Estimates, from a fitted model

# ML-estimated ionization energy [eV]; ML-estimated fusion temperature [kelvin]; ML-estimated electronic dielectric constant; ML-estimated modulus of elasticity [GPa]
K2PdS4N4O4: 6.12 547 3.39 23.3
As0.1O1.95I0.9: 7.52 677 4.69 45.9
Cu1.84Na0.16GeS3: 5.54 1049 7.9 72
Sr4Se3: 3.35 1811 6.1 54
Sr5Mg7As8: 4.18 1709 7.6 85
Zn1.61Sn0.39N2: 5.50 1509 6.5 185
Sr3GeSe5: 5.40 1472 5.6 50.0
Li(CoO)2: 4.25 1428 5.3 119
Li3LaSb2: 4.31 1446 12.2 76
aluminum monoselenide: 5.89 1375 6.3 45.1
Rb2Dy3I11: 6.04 912 3.69 14.9
KHgCl3 (Pna21): 7.96 573 3.05 22.0
Zr0.8Hf0.2S2: 6.95 1615 7.5 62
KNa2Be3Sb3: 3.59 1156 8.4 52
Zn1.7Sn0.3N2: 5.55 1490 6.4 186
CsLi2Sb (Fm-3m): 2.80 996 6.5 26.5
NaSrSnClO7: 7.54 1052 2.69 63
Al2SiTe3: 5.33 1112 7.7 37.0
Na3Cd2Ge2BP6: 4.69 1033 7.9 55
Rb1.96Te0.04SnCl6: 7.43 798 2.74 15.7
YCd3As3: 4.82 1276 13.2 77